To the reader: each result here is what a machine-learned model estimates the named functional would give, not a calculation or measurement. Some random noise has been added.

The short answer is that the ML-estimated HSE06 defect-defect binding energy for the Mn interstitial directly beside substitutional Ca on the Ge site in SiGe (remark: all defects neutral) is 2.2 eV.
For a pair of adjacent defects in germanium comprising a single Mn interstitial and a single Ta atom replacing Ge, the ML-estimated HSE06 defect-pair binding energy (all species neutral, positive for attraction) is about 2.2 eV.
For one Mn atom in an interstitial position bound to a complex of one vacancy and four Sn on adjoining lattice sites in Si (Fd-3m) (remark: all defects neutral), the incremental interstitial binding energy expected from ML-estimated HSE06 is 2.04 eV.
Turning to a complex of the H_Si substitutional defect and the N-on-Ge substitution at nearest-neighbour separation in SiGe, ordered as zinc blende (the real alloy is random), the ML-estimated HSE06 defect-pair binding energy (all species neutral, positive for attraction) amounts to 2.7 eV.
Within the ML-estimated HSE06 approximation, the interstitial trapping energy (energy before capture minus energy after, neutral charge states throughout) for the vacancy-dopant cluster As2V in Si (Fd-3m) with the Cr_i defect attached takes the value about 2.3 eV.
The short answer is that the ML-estimated HSE06 pair stabilization energy (energy saved by combining two neutral defects into a neutral complex) for SiGe, ordered as zinc blende (the real alloy is random) with one Ag atom in place of a host Ge atom sitting right next to the Li interstitial is 1.3 eV.
As for the Fe interstitial and one Sn atom in place of a host Si atom in adjacent positions in the SiGe, ordered as zinc blende (the real alloy is random) lattice, the binding energy (cost of moving the two defects far apart, all species neutral) with ML-estimated HSE06 comes out at about -0.03 eV.
Modelling the defect in Si (Fd-3m) made by adding a single S interstitial to a vacant site bordered by three As in substitutional positions (remark: all defects neutral) with ML-estimated HSE06, one finds that the interstitial trapping energy is 2.2 eV.
In ML-estimated HSE06, the defect-pair binding energy associated with Ge with a substitutional As atom sitting right next to substitutional Y (remark: all defects neutral) is 1.5 eV.
ML-estimated HSE06 predicts the neutral complex binding energy for a complex of C substituting for Ge and interstitial Na at nearest-neighbour separation in SiGe to be 0.0 eV.
[ML-estimated HSE06] The neutral-state binding energy for a defect pair in germanium with an extra Mn atom between lattice sites next to substitutional Be on the Ge site is about 2.16 eV.
The ML-estimated HSE06 trap binding energy (last interstitial only, all species neutral, positive if trapped) for a single C interstitial added to a dopant-vacancy complex of composition SnV in Ge is about 4.81 eV.
Q: What is the ML-estimated HSE06 total complex binding energy (summed formation energies of the neutral constituents minus that of the neutral cluster) for the dopant-decorated vacancy Te3BiV in Si? A: about 10.6 eV.
According to ML-estimated HSE06, the total binding energy (energy released on assembling the neutral cluster from isolated neutral defects) for the vacancy-centred InGa2V cluster in germanium equals about 2.2 eV.
Here the complex binding energy (sum of the two neutral formation energies minus that of the neutral pair) for Ta occupying one Ge site paired with P substituting for Ge at nearest-neighbour distance in SiGe, ordered as zinc blende (the real alloy is random) is given by ML-estimated HSE06 as 0.43 eV.
